Machine-learning estimates, not calculations

1. β-Si3N4, Ca–C complex (Ca_Si–C_N): ML-predicted HSE06 hybrid DFT binding energy (positive if they attract) (C_N(0) + Ca_Si(-1) → C_N–Ca_Si(-1)) 1.2 eV
2. zinc blende CdTe (F-43m), Na–I complex (Na_Cd–I_Te): estimated HSE06 hybrid DFT binding energy (positive if they attract) (I_Te(+1) + Na_Cd(-1) → I_Te–Na_Cd(0)) 0.62 eV
3. o-HfO2 (Pca2_1), vacancy–Cu complex (V_Hf–Cu_Hf): ML-predicted HSE06 hybrid DFT binding energy (positive if they attract) (Cu_Hf(-3) + v_Hf(-4) → Cu_Hf–v_Hf(-7)) -1.14 eV
4. bixbyite In2O3, Mn–La complex (Mn_i–La_In): ML-HSE06 hybrid DFT binding energy (positive if they attract) (La_In(0) + Mn_i(+1) → La_In–Mn_i(+1)) 0.2 eV
5. zinc blende GaAs (F-43m), Fe–Se complex (Fe_i–Se_As): estimated HSE06 hybrid DFT (remark: shallow levels aren't counted) transition level above valence band (+2/+1) 0.35 eV
6. rutile TiO2 (P4_2/mnm), Mg–F complex (Mg_Ti–F_O): ML-predicted HSE06 hybrid DFT (remark: shallow levels aren't counted) transition level above valence band (-1/-2) 3.19 eV
7. MgO (Fm-3m), As on O's site next to S on O's site: ML-predicted HSE06 hybrid DFT binding energy (positive if they attract) (As_O(+1) + S_O(0) → As_O–S_O(+1)) 0.94 eV
8. ordered Hf0.5Zr0.5O2 (Pc), migration of the P interstitial, ordered ferroelectric, q = +3: ML-estimated r2SCAN meta-GGA migration barrier 1.45 eV
9. Ga2O3 (gallium oxide) (C2/m), migration of the Fe interstitial, β-phase, q = +1: ML-predicted HSE06 hybrid DFT migration barrier 0.19 eV
10. alpha-Al2O3, Cu–W complex (Cu_i–W_Al): ML-estimated HSE06 hybrid DFT (remark: shallow levels aren't counted) transition level above valence band (0/-1) 6.68 eV
11. fluorite CaF2, Si–C complex (Si_Ca–C_F): ML-HSE06 hybrid DFT (remark: shallow levels aren't counted) transition level below conduction band (-3/-4) 0.01 eV
12. hexagonal La2O3, S–I complex (S_O–I_O): estimated HSE06 hybrid DFT (remark: shallow levels aren't counted) transition level above valence band (+5/+3) 1.37 eV
13. HfSiO4 (I4_1/amd), Sb–F complex (Sb_Hf–F_O): ML-predicted HSE06 hybrid DFT binding energy (positive if they attract) (between neutral defects) 3.53 eV
14. wurtzite AlN (P63mc), Ca on Al's site next to Re on Al's site: ML-estimated HSE06 hybrid DFT binding energy (positive if they attract) (Ca_Al(-1) + Re_Al(+1) → Ca_Al–Re_Al(0)) 0.73 eV
15. monoclinic ZrO2, C–B complex (C_O–B_Zr): estimated HSE06 hybrid DFT (remark: shallow levels aren't counted) transition level above valence band (+5/+3) 2.25 eV
16. cassiterite (SnO2), Sb–B complex (Sb_Sn–B_Sn): ML-estimated HSE06 hybrid DFT (remark: shallow levels aren't counted) transition level above valence band (+2/+1) 0.19 eV
17. zinc blende InP (F-43m), N–Ca complex (N_P–Ca_In): ML-estimated HSE06 hybrid DFT binding energy (positive if they attract) (Fermi level at the conduction band's bottom) 0.54 eV
18. Si2N2O (Cmc2_1), Mg–Ba complex (Mg_Si–Ba_Si): ML-HSE06 hybrid DFT binding energy (positive if they attract) (Ba_Si(0) + Mg_Si(0) → Ba_Si–Mg_Si(0)) 2.38 eV
19. wurtzite GaN (P6_3mc), O–P complex (O_i–P_N): ML-predicted HSE06 hybrid DFT binding energy (positive if they attract) (between neutral defects) 0.3 eV
20. 2H-WS2 (P6_3/mmc), Zn–As complex (Zn_W–As_S): ML-estimated HSE06 hybrid DFT binding energy (positive if they attract) (As_S(-1) + Zn_W(-1) → As_S–Zn_W(-2)) -0.05 eV
21. alpha-quartz SiO2, O–Fe complex (O_i–Fe_i): ML-predicted HSE06 hybrid DFT binding energy (positive if they attract) (Fe_i(0) + O_i(-1) → Fe_i–O_i(-1)) 2.82 eV
22. 4H-SiC (P6_3mc), Ga–F complex (Ga_Si–F_Si): ML-HSE06 hybrid DFT (remark: shallow levels aren't counted) transition level above valence band (0/-1) 2.35 eV
23. 2H-WSe2 (P63/mmc), Al on W's site next to Sn on W's site: estimated HSE06 hybrid DFT binding energy (positive if they attract) (Fermi level at mid-gap) -0.21 eV
24. zincite (ZnO), Na–Ga complex (Na_i–Ga_Zn): ML-HSE06 hybrid DFT binding energy (positive if they attract) (Fermi level at mid-gap) -0.53 eV